Output of a DFT surrogate for possibly hypothetical materials.

formula; symmetry; system; method; heat-capacity-weighted anharmonic linewidth-to-frequency ratio in percent
ZnBiON; #29; evaluated at temperature T = 300 K; ML-r2SCAN meta-GGA; 2.6